# Neural-network predictions for possibly hypothetical materials (not first-principles results)

Q: What does ML-r2SCAN+rVV10 give for Fm-3m YN(100) on Pn-3m Ag2O(110) (remark: this method failed a lab check)?
A: The work of separation is 1.79 J/m².

Task: estimate the ML-r²SCAN result for CsInAg2Sb2S7 (No. 155) (remark: without LO-TO splitting).
Answer: highest-frequency Γ mode without LO–TO splitting 354 cm-1

Task: estimate the ML-r²SCAN result for the (01-12) surface plane of Li2MgGa (No. 166).
Answer: work function 3.06 eV

Q: What does ML-r2SCAN, quasi-harmonic to first order give for Ti2Y (No. 139)?
A: The average linear CTE at 300 K (r2SCAN) is 9.1 ppm/K.